{"formula": "As₃AuZr₄", "sg": "Pm, No. 6", "xc": "ML-r²SCAN", "interband ε2 at 0.75 eV": 41}
{"formula": "GeI₆N₆Si₂", "sg": "C2/m, No. 12", "xc": "ML-r²SCAN+rVV10 shifted to the HSE06 gap", "static index of refraction (electronic only)": 2.2}
{"formula": "Ca₂O₈Ti₃", "sg": "C2/m, No. 12", "xc": "ML-r²SCAN+U shifted to the HSE06 gap", "νd": 25}
{"formula": "tellurium trioxide", "sg": "P2₁2₁2₁, No. 19", "xc": "ML-r²SCAN", "max. thickness-mode k² [%]": 0.1}
{"formula": "ThNi2Ge2", "sg": "P4/nmm", "xc": "ML-r²SCAN", "minimum plasma energy ħω_p [eV]": 3.1}
{"formula": "ClF₈Rb₂Re", "sg": "Pna2₁, No. 33", "xc": "ML-r²SCAN", "spacing of the two lowest CBs [eV]": 0.0}
{"formula": "Br₆LiPtTl", "sg": "P3̄1c, No. 163", "xc": "ML-r²SCAN+rVV10", "electron DOS effective mass [m0]": 5}
{"formula": "Ca₄SnTe₅", "sg": "I4, No. 79", "xc": "ML-r²SCAN", "predicted rate of change of the minimum vertical gap with the natural logarithm of volume [eV]": 3.8}
{"formula": "HgMg₃Se₄", "sg": "Pmn2₁, No. 31", "case": "vacancy on the Mg sublattice (V(Mg)), in the growth limit that most favours this defect", "xc": "ML-r²SCAN+rVV10 with HSE06 band edges", "remark": "further charges may be stable", "defect formation energy at the valence band maximum (q = -1) [eV]": 3.0}
{"formula": "BrCaCl₂Li", "sg": "P2₁/m, No. 11", "xc": "ML-r²SCAN+rVV10 shifted to the HSE06 gap", "E_onset (direct absorption, α = 10/μm) [eV]": 7.0}
{"formula": "Rh₃SiV₂", "sg": "R3̄m, No. 166", "xc": "ML-GGA-PBEsol", "unsigned degree of spin polarisation at EF [%]": 1}
{"formula": "AlN₁₂Zr₃", "sg": "P4/mmm, No. 123", "xc": "ML-r²SCAN", "density of states at the Fermi energy [per eV per atom]": 0.30}